Formula, Space group, Method, Spectral reflectance R(λ) at 650 nm [%]
WMo2ZnV8, "Cm, monoclinic", ML-r2SCAN, 60.6
Pt3Co4Ti9Y4, "R3m, rhombohedral", ML-r2SCAN, 55.1